Properties predicted by machine learning (not first-principles results)

AgBrCl₂ (C2/m)
functional: ML-r2SCAN+rVV10 shifted to the HSE06 gap
linear absorption coefficient (direct transitions, 589 nm): 1.5 per μm

Sr3NdRu2O9 (P63/m)
functional: ML-r2SCAN shifted to the HSE06 gap
linear absorption coefficient (direct transitions, 589 nm): 9.4 per μm

Rb₅LiScSb₃ (Pna2₁)
functional: ML-r2SCAN+rVV10 shifted to the HSE06 gap
linear absorption coefficient (direct transitions, 589 nm): 6.0 per μm

C9H13N3O (P-1)
functional: ML-r2SCAN+rVV10 shifted to the HSE06 gap
linear absorption coefficient (direct transitions, 589 nm): 0.0 per μm

MgTl₂BrCl₇ (C2/c)
functional: ML-r2SCAN shifted to the HSE06 gap with spin–orbit coupling
linear absorption coefficient (direct transitions, 589 nm): 0.0 per μm

Rb₂Pu₃O₈(SeO₃)₂ (P-1)
functional: ML-r2SCAN shifted to the HSE06 gap
linear absorption coefficient (direct transitions, 589 nm): 0.0 per μm

Mg₃Fe₂H₁₄ (P-4)
functional: ML-r2SCAN shifted to the HSE06 gap
linear absorption coefficient (direct transitions, 589 nm): 0.0 per μm

C₂₄H₂₆P₄ (P-1)
functional: ML-r2SCAN+rVV10 shifted to the HSE06 gap
linear absorption coefficient (direct transitions, 589 nm): 0.0 per μm

K₃GeBi₃Se₄S₃ (P2₁)
functional: ML-r2SCAN+rVV10 shifted to the HSE06 gap
linear absorption coefficient (direct transitions, 589 nm): 0.3 per μm

TlMo₂LuO₉ (C2/c)
functional: ML-r2SCAN shifted to the HSE06 gap
linear absorption coefficient (direct transitions, 589 nm): 0.0 per μm

NaSr₄Li₃Y₄H₂₄ (F-43m)
functional: ML-r2SCAN shifted to the HSE06 gap
linear absorption coefficient (direct transitions, 589 nm): 0.0 per μm

AlNbH₈ (Cmcm)
functional: ML-r2SCAN+rVV10 shifted to the HSE06 gap
linear absorption coefficient (direct transitions, 589 nm): 0.0 per μm